Machine-learning estimates, not calculations

When an extra Co atom between lattice sites with an extra H atom between lattice sites as its nearest neighbour in o-HfO2 [Pca21] is calculated with surrogate HSE06, the binding energy (positive if they attract) (Co_i(-3) + H_i(-1) → Co_i–H_i(-4)) is 0.27 eV.